Surrogate-model predictions

At the estimated DFT-HSE06 level, a nitrogen interstitial neighboring lanthanum at the silicon position (Nᵢ–La(Si)) in beta-Si₃N₄ shows a binding energy (positive if they attract) (Fermi level at the conduction band's bottom) of -0.72 eV.
According to ML-predicted DFT-HSE06, a tin vacancy neighboring lanthanum at the tin position (V(Sn)–La(Sn)) in rutile SnO₂ has a binding energy (positive if they attract) (Fermi level at the valence band's top) of 2.97 eV.
According to estimated DFT-HSE06, zirconium at the hafnium position neighboring oxygen on the hafnium site (Zr(Hf)–O(Hf)) in monoclinic HfO₂ in #14 has a binding energy (positive if they attract) (O_Hf(0) + Zr_Hf(0) → O_Hf–Zr_Hf(0)) of 0.13 eV.
At the estimated DFT-HSE06 level, beryllium in an interstitial position neighboring germanium at the indium position (Beᵢ–Ge(In)) in bixbyite In₂O₃ shows a binding energy (positive if they attract) (between neutral defects) of -0.17 eV.